# Properties predicted by machine learning for real and hypothetical materials (not first-principles results)

When monolayer HfS2 on ZrSiSe is calculated with ML-r²SCAN+rVV10, the unrelaxed work of separation is 0.25 J/m².

When Ni5GeP in P4/mmm, no. 123 is calculated with ML-DFT-r2SCAN, the shear modulus is 78 GPa.

We ran ML-DFT-HSE06 on glassy Si-Y-Al-O (cation ratio Si:Y:Al = 36:34:30) (remark: a learned potential made the glass) and found that its estimated gap with tail states is 5.62 eV.

When KNaLi2ThSe4 in R-3, no. 148 is calculated with ML-r²SCAN+rVV10, the hole mass is 1.88 m_e.

When CAsOF7 in P1, no. 1 is calculated with ML-DFT-r2SCAN, the electronic permittivity by r2SCAN is 1.92.

When ordered Mg0.75Zn0.25O in Pba2, no. 32 is calculated with ML-DFT-HSE06, the electronic permittivity is 2.95.

When interstitial H in MgZn2Te3 in Cc is calculated with an ML model of the study of a defect (r²SCAN+rVV10, against HSE06's band edges) (remark: further charges may be stable), the defect's formation energy in mid-gap, under the growth that favours it is 1.86 eV.

When the YVO4(110) (zircon type)/Fe(110) interface is calculated with ML-r²SCAN+rVV10 with HSE06 band edges, the electron barrier is 0.41 eV.

When glassy (B0.63Ga0.19La0.18)2O3 is calculated with ML-r²SCAN+rVV10 (remark: a learned potential made the glass), the formation energy is -2.70 eV/atom.

We ran ML-DFT-r2SCAN on a-Co-B-Si (17 at.% B and 5 at.% Si, balance Co) (remark: a learned potential made the glass) and found that its formation energy is 0.01 eV/atom.

We ran ML-DFT-r2SCAN on the (010) surface of Nb3N2 in C2/c and found that its surface energy is 2.60 J/m2.

We ran ML-r²SCAN+rVV10 on Ta4SiTe6H2Se2 in P-1, no. 2 and found that its estimated band gap is 0.00 eV.